Surrogate-model predictions

ML-estimated r²SCAN+rVV10 gives Fm-3m Rh2P(100) on I-42m Cu2CdSnTe4(001) (remark: this method failed a lab check: work of separation) a work of separation of 2.54 J/m².
ML-estimated r²SCAN+rVV10 gives P42/mnm RuO2(100) on I4/mcm SrS2(112) (remark: this method failed a lab check: work of separation) a work of separation of 1.12 J/m².
ML-estimated r²SCAN+rVV10 gives Pnma Sb2S3(100) on P63/mmc GaSe(0001) a work of separation of 0.2 J/m².
ML-estimated r²SCAN+rVV10 predicts that an A15 Nb₃Au(110)/face-centered cubic Ag(110) junction has a work of separation of 3.08 J/m².